ML-r2SCAN+rVV10 gives a-(Y2O3)0.527(TiO2)0.275(ZrO2)0.198 (remark: a learned potential made the glass) a tensile modulus of 120 GPa.
ML-r²SCAN predicts that FeGe5SnTi in P2/m has a predicted Eg of 0.00 eV.
ML-r2SCAN+rVV10 predicts that CuH8N6O4Si8 in P2_1/c has an elastic shear modulus of 21.5 GPa.
ML-r²SCAN gives a-(Sc2O3)0.397(WO3)0.473(La2O3)0.13 (remark: a learned potential made the glass) an energy of formation of -3.03 eV atom⁻¹.
ML-HSE predicts that germanium on the magnesium site (GeMg) in Ag2GeMgTe4 in I-42m (remark: further charges may be stable) has a (0/−) acceptor level above the valence band of 0.94 eV.
ML-r²SCAN predicts that SiTc3(111) surface in I-43m has a surface energy per unit area of 2.49 J/m².
ML-r2SCAN with HSE06's shift gives a-(MgO)0.93(Al2O3)0.07 (remark: a learned potential made the glass; this method failed a lab check) a predicted Eg (Tauc) of 4.29 eV.
ML-r²SCAN predicts that Au4Pd2Zn3 in C2/m has a formation energy per atom of -0.30 eV atom⁻¹.